ML estimates for known or invented materials (not calculations).

| formula | space group | case | functional | remark | formation energy with Fermi level in mid gap [eV] |
|---|---|---|---|---|---|
| hexagonal CdSe | #186 | missing Cd atom, at the chemical potential limit most favorable to the defect | ML-r2SCAN+rVV10 with HSE06 band edges | further charges may be stable | 1.73 |
| orthorhombic Sr2WO5 | #62 | O-on-W antisite, at the chemical potential limit most favorable to the defect | ML-r2SCAN with HSE06 band edges | further charges may be stable | 5.11 |